Estimates, from a fitted model

For each compound: ML-estimated band gap [eV]; ML-estimated average atomic volume [Å³/atom]
Fe$_{0.6}$Cd$_{0.4}$GeO$_3$ = 2.47 11.97
Ba$_2$GdAlTe$_5$ = 1.52 35.0
CoNb$_{1.9}$Ta$_{0.1}$O$_{5.85}$N$_{0.1}$ = 2.37 11.35
Fd-3m MnFe8Ba3O16 = 1.90 14.07
Na2CdSn3Se8 = 1.90 28.3
Fe$_2$GeS$_4$ = 1.01 18.74
Ga0.04SePb0.96 = 0.30 28.6
CsPbI$_{0.48}$Br$_{2.52}$ (Pnma, no. 62) = 2.29 39.6
CsNbS$_2$O$_7$ = 3.80 16.73
Ba$_{0.9}$Co$_{0.1}$SrMo$_2$O$_8$ = 3.35 15.29
Na$_2$CdSi$_2$S$_6$ = 3.26 23.1
Ag$_4$Ta$_2$Se$_7$ = 1.70 25.7
CsTaCrO$_6$ (Fd$\bar{3}$m, no. 227) = 2.22 16.89
In$_{0.1}$Ga$_{0.9}$P = 2.24 20.8
CaLa$_2$ZrO$_6$ = 5.14 14.58
Fe2Ga3Na3Te8 = 0.96 29.4
Cs$_3$Cd$_2$Br$_7$ = 3.98 36.3
La$_{1.9}$Nd$_{0.1}$MoO$_6$ = 3.52 14.89
Ag3SI0.49Br0.51 = 1.03 22.8
As$_{0.7}$Ge$_{0.3}$ = 1.03 22.6
Ba0.92Fe0.08Ag2GeSe4 = 1.56 26.3
Mg$_4$TiCd$_{12}$S$_{18}$ = 2.85 24.0
RbGeAuS$_3$ = 2.48 26.6
Hg$_3$S$_2$HCl = 2.41 22.5
Rb$_3$ScSe$_2$ (R32, no. 155) = 1.44 37.8
ordered Zn$_{0.5}$Cd$_{1.5}$TeCl$_2$ = 2.79 27.8
K$_2$SnF$_6$ = 7.39 15.23
Nb$_2$VFeO$_9$ = 1.97 13.40
In0.2Ga1.8HgSe4 = 1.89 25.5
Rb$_3$Tb$_2$I$_9$ = 3.35 44.2
Sb$_2$S$_5$ = 1.91 24.7
Tb$_{0.85}$Sm$_{0.15}$V$_2$SbO$_8$ = 1.90 12.95